Estimated by a model fitted to DFT

Formula  Method  Work of interfacial separation [J/m2]
Pm-3m MgAg(110) on Fm-3m LaBi(100)  estimated r2SCAN+rVV10  1.21
P42/nmc ZrO2(100) on R-3 ZnTiO3(10-14)  estimated r2SCAN+rVV10  1.97